Crystal & Symmetry & Case & Functional & Result \\
\hline
delafossite CoPtO₂ & - & O diffusion via vacancies, path: the easiest & ML-r²SCAN+U on a learned potential's paths & migration energy ΔEm 4.5 eV \\
La2Ni3AgGe4 & P-4m2 & (103) surface & ML-r²SCAN & ΔE_H* (r2SCAN) -0.4 eV \\
Th4SnSb2 & P-421m & - & ML-r²SCAN+rVV10 & formation energy from the elements -0.8 eV atom⁻¹ \\
tetragonal CaPdBN & P4/nmm & neutral vacancy on the Ca sublattice (V_{Ca}), μ_Ca at the Ca-rich limit & ML-r²SCAN & formation energy 3.7 eV \\